Machine-learning estimates.

Within ML-r²SCAN+rVV10 with HSE06 band edges, a PbS(110)/AlInAs$_2$(001) [zincblende (100)] junction is found to have a conduction offset (film less substrate) of -0.95 eV.

Within ML-r²SCAN+rVV10 with HSE06 band edges, a Zn$_3$P$_2$(101)/4H SiC(11$\bar{2}$0) junction is found to have a conduction offset (film less substrate) of -0.78 eV.

a CdZnTe$_2$(100) [zincblende (110)]/ZnSb$_2$O$_6$(100) junction was studied in ML-r²SCAN+rVV10 with HSE06 band edges, where its conduction offset (film less substrate) equals 1.51 eV.

an AlSb(110)/GaAs(110) junction was studied in ML-r²SCAN+rVV10 with HSE06 band edges, where its conduction offset (film less substrate) equals 0.22 eV.

Within ML-r²SCAN+rVV10 with HSE06 band edges, an IrP$_3$(110)/CuGaSe$_2$(110) junction is found to have a conduction offset (film less substrate) of 0.48 eV.

Within ML-r²SCAN+rVV10 with HSE06 band edges, a TeO$_3$(0001)/hexagonal BN(0001) junction is found to have a conduction offset (film less substrate) of -4.59 eV.

Within ML-r²SCAN+rVV10 with HSE06 band edges, P-4m2 AlGaAs2(112) [zincblende (110)] on I-42d AgAlTe2(101) is found to have a conduction offset (film less substrate) of -0.18 eV.

a PbI$_2$(0001) [4H polytype]/Ca$_2$Si(001) junction was studied in ML-r²SCAN+rVV10 with HSE06 band edges, where its conduction offset (film less substrate) equals -0.97 eV.

Within ML-r²SCAN+rVV10 with HSE06 band edges, a KMgF$_3$(100)/LaOF(001) junction is found to have a conduction offset (film less substrate) of 0.51 eV.

Within ML-r²SCAN+rVV10 with HSE06 band edges, an AgCoO$_2$(10$\bar{1}$4)/rhombohedral GeTe(11$\bar{2}$0) junction is found to have a conduction offset (film less substrate) of 0.44 eV.

Within ML-r²SCAN+rVV10 with HSE06 band edges, I4/mmm Bi2O2Se(101) on Pnma SrY2O4(001) is found to have a conduction offset (film less substrate) of -2.85 eV.

Within ML-r²SCAN+rVV10 with HSE06 band edges, a Ta$_2$O$_5$(100)/B(01$\bar{1}$2) junction is found to have a conduction offset (film less substrate) of -1.19 eV.

Within ML-r²SCAN+rVV10 with HSE06 band edges, Fm-3m NaBr(100) on Pna21 MgSiN2(010) is found to have a conduction offset (film less substrate) of -1.29 eV.

a cubic ZnS(111)A/Ca$_2$PI(10$\bar{1}$1) junction was studied in ML-r²SCAN+rVV10 with HSE06 band edges, where its conduction offset (film less substrate) equals -0.11 eV.

Within ML-r²SCAN+rVV10 with HSE06 band edges, P21/m HfSe3(001) on P42/nmc ZrO2(001) is found to have a conduction offset (film less substrate) of -2.06 eV.

a SrBr$_2$(001)/SiS$_2$(010) junction was studied in ML-r²SCAN+rVV10 with HSE06 band edges, where its conduction offset (film less substrate) equals 1.78 eV.